Estimates, from a fitted model

# ML-estimated band gap [electron volts]
Rb0.02Cs0.98PbI3 is 1.87
Rb2SBr6 is 2.06
Ga7AlAs3.2Sb4.8 is 0.88
RbTm2AsS7 is 2.40
Bi2O2.25Se0.75 is 1.14
Ti0.77Si0.23O2 is 3.31
K0.9Cs0.1Cr5S8 is 1.10
Ag2.96Cu0.04SBr is 1.06
C0.99N0.01 is 4.60
EuBi2O4 is 1.73
Ir0.1Na0.9CdP is 1.04
SrCa3Ti4O12 is 3.30
CsAuBr2.76F0.24 is 1.52
CuFeAsO5 is 2.40
P3m1 Mg0.2Pb0.8ZnTe2 is 1.15
Na0.8Ag0.2AlAs2O7 is 4.31
Ca3GaP3 is 1.41
GeOsS is 1.22
Eu2Ge2CuS6O is 1.96
LiGa4Cu2BO10 is 2.91
Rb2CdFe2Se5O15 is 2.59
Sr2CuTe0.51W0.49O6 is 2.55
TlHPb2I6 is 2.25
DyO2 is 4.98